Estimated by a model fitted to DFT

When I4/m Hf5Te4(110) on P21/m ZrTe3(001) is calculated with estimated r2SCAN+rVV10, the work of separation is 0.77 J/m².
When Im-3m Mo(110) on Imma BaAg2(112) is calculated with estimated r2SCAN+rVV10, the work of separation is 2.26 J/m².
We ran estimated r2SCAN+rVV10 on Pnnm FeSe2 (101)/P4/nmm LaOBr (001) and found that its work of separation is 0.58 J/m².
We ran estimated r2SCAN+rVV10 on Pnma NiGe (001)/I4/mcm Fe2B (001) and found that its work of separation is 3.6 J/m².
We ran estimated r2SCAN+rVV10 on Fm-3m Au (111)/Fm-3m K2Te (111) (remark: this method failed a lab check: work of separation) and found that its work of separation is 0.51 J/m².
We ran estimated r2SCAN+rVV10 on I-42d AgGaS2 (101)/Pnma LaYO3 (001) and found that its work of separation is 1.41 J/m².
When Fm-3m YSe (100)/P-62m SrP (10-10) is calculated with estimated r2SCAN+rVV10 (remark: this method failed a lab check: work of separation), the work of separation is 1.08 J/m².
We ran estimated r2SCAN+rVV10 on Pm-3m Sc3InN (111)/P6/mmm MgB2 (0001) and found that its work of separation is 5.97 J/m².
We ran estimated r2SCAN+rVV10 on I4/mcm Mo2B(211) on Pm-3m FeRh(100) and found that its work of separation is 4.69 J/m².
When Pm-3m YAg (100)/Pnma ThSe2 (101) is calculated with estimated r2SCAN+rVV10 (remark: this method failed a lab check: work of separation), the work of separation is 1.67 J/m².
When P4/nmm BiOBr(001) on R-3m RbLaS2(10-14) is calculated with estimated r2SCAN+rVV10, the work of separation is 0.32 J/m².
When P-6m2 NbN (10-11)/Fddd TiGe2 (111) is calculated with estimated r2SCAN+rVV10, the work of separation is 2.96 J/m².
We ran estimated r2SCAN+rVV10 on Pm-3m YMg (111)/Pm-3m ScPd3 (111) and found that its work of separation is 3.01 J/m².
We ran estimated r2SCAN+rVV10 on Fm-3m CaO (100)/Fm-3m NaBr (110) and found that its work of separation is 0.39 J/m².
We ran estimated r2SCAN+rVV10 on Ag (111) on Al2SiO5 (001) (remark: this method failed a lab check: a work of adhesion's change between two substrates) and found that its work of separation is 0.64 J/m².
We ran estimated r2SCAN+rVV10 on Pnnm FeSe2 (010)/R3m Sb2TeSe2 (0001) and found that its work of separation is 0.34 J/m².